Within ML-r2SCAN+rVV10, Al₀.₄₆P₀.₃₂Hf₀.₂₂Ox glass (remark: a learned potential made the glass) is found to have a density of 4.20 g/cm³.
monoclinic SbAsO₃ (space group P2₁/c, No. 14) was studied in ML-r2SCAN and r2SCAN+rVV10, where its static dielectric constant equals 9.3.
Within ML-r2SCAN meta-GGA, trigonal Ba₂CdZnO₂S₂ (space group P3m1, No. 156) is found to have a hole mass of 1.48 m_e.
Within ML-r2SCAN+rVV10, trigonal Na₂PtC₂ (space group P3̄m1, No. 164) is found to have a bulk modulus of 57 GPa.
tin scandium oxynitride glass (Sn₀.₉Sc₀.₁O₁.₂₅₄N₀.₄₆₄) was studied in ML-r2SCAN meta-GGA (remark: a learned potential made the glass), where its static dielectric constant equals 19.9.
Within ML-r2SCAN meta-GGA, amorphous Si53Ni31Y10La6 oxynitride with 6% N (remark: a learned potential made the glass) is found to have an estimated gap with tail states of 3.42 eV.
Within ML-r2SCAN meta-GGA, MnTa on amorphous Al2O3 (remark: a learned potential made the glass) is found to have a unrelaxed work of separation of 2.81 J/m².
Within ML-r2SCAN+rVV10 with HSE06 band edges, BaAgP (101̄0) [P6₃/mmc] with a TaP (001) [I4₁md] overlayer (remark: this method failed a lab check) is found to have an electron barrier of 0.66 eV.
Within ML-r2SCAN meta-GGA, a neutral O vacancy in rhombohedral YSc₄Sb₃O₁₅ (space group R3c, No. 161) (oxygen chemical potential at its upper limit) is found to have a formation energy of 3.37 eV.
C2/m HgCdO2(100) on F-43m GaAs(111)B was studied in ML-r2SCAN+rVV10 with HSE06 band edges, where its valence offset (film less substrate) equals -1.56 eV.
Within ML-HSE06 hybrid DFT, tetragonal Ca₃Sc₂O₆ (space group I4/mmm, No. 139) is found to have an estimated band gap of 4.15 eV.
monoclinic Rb₄Gd₄Te₂Se₃S₃ (space group Cm, No. 8) was studied in ML-r2SCAN+rVV10, where its bulk modulus equals 36.6 GPa.